Properties predicted by machine learning for possibly hypothetical materials (not calculations)

[ML-r2SCAN with HSE06 band edges] W5Si3 on top of Si (100), with interfacial Pt (remark: this method failed a lab check): n-type barrier height = 0.71 eV
[ML-r2SCAN with HSE06 band edges] Cu2As on top of Si (110) (remark: this method failed a lab check): n-type barrier height = 0.54 eV